Estimates, from a fitted model

Columns: ML-estimated melting temperature [K]; ML-estimated bulk modulus B [GPa]; ML-estimated thermal conductivity [W/(m K)]; ML-estimated Young modulus [gigapascals]
Tl0.8In0.2Br3, 480, 12.6, 0.354, 15.2
K1 Re1 S4, 870, 16.5, 1.99, 21.4
Ce1 I6 K3 (Fm-3m, #225), 870, 11.9, 0.64, 14.9
K2.85Ag0.15TbCl6, 910, 18.0, 0.74, 21.6
Fe6 Ge6 Sm1, 1400, 146, 2.53, 209
Ag1 In3 K2 S6, 1100, 33.1, 1.05, 37.5
Co2.547Zn0.283O4, 1600, 224, 8.4, 212
Bi1 Se6 Tl9, 800, 27.7, 0.368, 32.5
stannic chloride, 290, 8.1, 1.25, 11.8
Ga2 Hf2 O5 Te2, 1600, 63, 3.00, 91
Br3 I1 O1, 350, 10.9, 0.61, 15.5
P2 Te3, 640, 27.5, 1.65, 43.6
GdIn2, 1500, 60, 12.9, 77
As4 Cd1 Ga4 Te1, 1300, 67, 5.1, 86
CuSb, 810, 71, 36.8, 77
Cl13 Dy1 Pb2 Rb6, 860, 15.8, 0.417, 19.8